Properties predicted by machine learning for known or invented materials (not simulated directly)

With ML-r²SCAN, we obtain for Mn2Mg3Ga (Cmmm, #65) an ω_p of 3.63 eV.
Calculations on Ba2MgZrSe5 (Cmc2_1, #36) with ML-r2SCAN+rVV10 yield a m_e* of 0.59 m₀.
With ML-r²SCAN, we obtain for YIn3S6 (P2_1/m, #11) a clamped-ion permittivity ε_∞ computed with the r2SCAN functional of 7.53.
With ML-r²SCAN, we obtain for Li2WO4 (I-4) (at 300 K) a lattice thermal conductivity κ_l in the absence of isotopic disorder of 5.4 W/mK.
With ML-HSE06, we obtain for Ba4GeS5 (I4, #79) a high-frequency dielectric constant ε_∞ of 4.89.
With ML-r2SCAN+rVV10 with HSE06 band edges, we obtain for Mg substituting for Al in InAl2Sb3 (Cc, #9) (remark: further charges may be stable) an acceptor ionization energy (0/-1) of 0.02 eV.
Calculations on Tl on P's site in Sr3P14 (P21/c) with ML-r2SCAN with HSE06 band edges (remark: further charges may be stable) yield an ε(+1/0) − E_v of 0.70 eV.
With ML-r²SCAN, we obtain for Ba7Mg2Ga8Ge14Au (P2_1/m, #11) an incompressibility of 54 GPa.